Machine-learning estimates, not calculations

Task: estimate the ML-r2SCAN+rVV10 result for tetragonal zirconia(001) grown on zinc metavanadate (001).
Answer: interfacial work of separation 1.31 J m-2

Task: estimate the ML-r2SCAN+rVV10 result for ruthenium aluminide (100) grown on strontium zinc oxide (001) (remark: this method failed a lab check: work of separation).
Answer: interfacial work of separation 2.26 J m-2

Q: What does ML-r2SCAN+rVV10 give for P4/nmm LaOF(001) on F-43m GaAs(110)?
A: The interfacial work of separation is 0.95 J m-2.

Q: What does ML-r2SCAN+rVV10 give for tungsten disilicide (001) grown on HfSiS(001)?
A: The interfacial work of separation is 0.87 J m-2.

Q: What does ML-r2SCAN+rVV10 give for lithium(110) on a Zr-terminated orthorhombic perovskite-type strontium zirconate (101) substrate (remark: this method failed a lab check: a work of adhesion's change between two substrates)?
A: The interfacial work of separation is 1.13 J m-2.

Q: What does ML-r2SCAN+rVV10 give for yttrium(0001) on a zircon-type yttrium orthovanadate (100) substrate (remark: this method failed a lab check: a work of adhesion's change between two substrates)?
A: The interfacial work of separation is 2.29 J m-2.

Task: estimate the ML-r2SCAN+rVV10 result for sodium bismuthate (0001) grown on gallium fluoride (0001).
Answer: interfacial work of separation 0.42 J m-2

Task: estimate the ML-r2SCAN+rVV10 result for HfRu(110) grown on titanium(10-11).
Answer: interfacial work of separation 4.54 J m-2